Values estimated by a neural network for real and hypothetical materials (not calculations).

We ran ML-r2SCAN, quasi-harmonic to first order on Ti<sub>3</sub>TaC<sub>3</sub>Sb<sub>2</sub> in P-1 and found that its mean linear thermal expansion coefficient at room temperature from r2SCAN is 9 ppm/°C.
When Na<sub>2</sub>Cd<sub>3</sub>Al<sub>2</sub>F<sub>14</sub> in I2<sub>1</sub>3 is calculated with ML-r2SCAN+rVV10, quasi-harmonic to first order, the mean linear thermal expansion coefficient at room temperature from r2SCAN is 16 ppm/°C.
We ran ML-r2SCAN+rVV10, quasi-harmonic to first order on ZrNb3GeN4 in R-3m and found that its mean linear thermal expansion coefficient at room temperature from r2SCAN is 8 ppm/°C.
When ZrNb<sub>2</sub>B<sub>6</sub> in P6/mmm is calculated with ML-r2SCAN, quasi-harmonic to first order, the mean linear thermal expansion coefficient at room temperature from r2SCAN is 6 ppm/°C.
We ran ML-r2SCAN+rVV10, quasi-harmonic to first order on Sc<sub>6</sub>Ge in P2<sub>1</sub> and found that its mean linear thermal expansion coefficient at room temperature from r2SCAN is 10 ppm/°C.
We ran ML-r2SCAN, quasi-harmonic to first order on Fe<sub>7</sub>Si in Im-3m and found that its mean linear thermal expansion coefficient at room temperature from r2SCAN is 11 ppm/°C.
We ran ML-r2SCAN+rVV10 on ordered In<sub>0.875</sub>Ga<sub>0.125</sub>As in Pmm2 and found that its average linear thermal expansivity at room temperature is 5 ppm/°C.
When RbPdPS<sub>4</sub> in I4/mcm is calculated with ML-r2SCAN, the average linear thermal expansivity at room temperature is 25 ppm/°C.
When TaPd in P4/nmm is calculated with ML-r2SCAN, the average linear thermal expansivity at room temperature is 7 ppm/°C.
When CuNiTeO<sub>6</sub> in P4<sub>2</sub>nm is calculated with ML-r2SCAN, quasi-harmonic to first order, the mean linear thermal expansion coefficient at room temperature from r2SCAN is 7 ppm/°C.
When Ag<sub>2</sub>CdGeSe<sub>4</sub> in R3m is calculated with ML-r2SCAN, the average linear thermal expansivity at room temperature is 7 ppm/°C.
We ran ML-r2SCAN, quasi-harmonic to first order on Mn<sub>4</sub>CoN<sub>2</sub> in R-3m and found that its mean linear thermal expansion coefficient at room temperature from r2SCAN is 12 ppm/°C.